ML-r2SCAN+rVV10 predicts that In2S5 [C2/c] has an estimated band gap of 1.42 eV.
an ML model of a dielectric-dependent hybrid + SOC gives the Ba0.5Pb0.5HfO3–PbSnO3 heterointerface (substrate: Sr0.5Pb0.5Zr0.75Sn0.25O3(001)) (remark: this method failed a lab check) an electron barrier from the first layer into the second of -1.29 eV.
ML-r2SCAN meta-GGA predicts that Cr3Mn2O12 [No. 14] has a bulk modulus of 32.2 GPa.
ML-HSE06 hybrid DFT predicts that AgCu3K2O6 [No. 5] has an estimated band gap of 1.92 eV.
ML-r2SCAN meta-GGA predicts that IrNi8Zn3 (10-17) [No. 160] has a surface energy of 1.99 J/m².
ML-r2SCAN+rVV10 with HSE06 band edges predicts that a film of CuPd(110) on YF3(001) has an electron barrier of 4.82 eV.
ML-r2SCAN meta-GGA predicts that the (10-12) surface of UCuSb [P63/mmc] has a surface energy of 1.03 J/m².
ML-r2SCAN meta-GGA predicts that AlInS2Se3 [No. 9] has an estimated band gap of 1.73 eV.
ML-r2SCAN meta-GGA predicts that GaPd2RhTe2 [No. 194] has a resistivity at 300 K of 41.1 μΩ cm.
ML-r2SCAN+rVV10 gives Ce2O6Pa [No. 71] a shear modulus of 88 GPa.
an ML model of the study of adsorption in HSE06 (starting from r2SCAN's structures) gives Hf2V2Zn3 (21-30) [No. 191] an adsorption energy of F by HSE06 of -2.59 eV.
ML-r2SCAN+rVV10 gives P6_3/mmc Ti2AlN(0001) on a Pm-3m CsPbCl3(100) substrate (remark: this method failed a lab check) a work of separation of 2.14 J/m².
ML-r2SCAN meta-GGA predicts that DySb3 [No. 221] (remark: 4f levels left out) has an estimated band gap of 0.00 eV.
ML-r2SCAN meta-GGA predicts that Mg5Na3Tl [No. 74] has a shear modulus of 13.4 GPa.
ML-r2SCAN+rVV10 predicts that CO3Sn (100) [No. 62] has a surface energy of 0.29 J/m².
ML-r2SCAN with HSE06 band edges gives the TaPd3/Si(111) interface (remark: this method failed a lab check) an electron barrier of 0.61 eV.
ML-r2SCAN meta-GGA gives CLiNaO3 [No. 1] an electronic permittivity by r2SCAN of 2.26.
ML-r2SCAN meta-GGA predicts that F4KPr [No. 51] has an electronic permittivity of 2.28.
ML-r2SCAN+rVV10 predicts that Br6CaCdSr [No. 163] has an energy of formation of -1.91 eV per atom.
ML-r2SCAN+rVV10 predicts that amorphous Te0.54Se0.36Ge0.1 (remark: a learned potential made the glass) has a Young's modulus of 17.2 GPa.
ML-r2SCAN meta-GGA gives the C–Mn antisite pair in Mn₆CH₅ [P-31m, No. 162] (charge: 0) an energy to exchange two nearby atoms of 4.97 eV.
ML-RPBE gives the (201) surface of AsPt3In2 [Cmme] an adsorption energy of CO by RPBE of -0.97 eV.
ML-DFT (PBEsol) predicts that ZnZr (150) [No. 63] has a work function of 4.00 eV.
ML-r2SCAN meta-GGA gives Y3RhPd2V3 [P3] a bulk modulus of 100 GPa.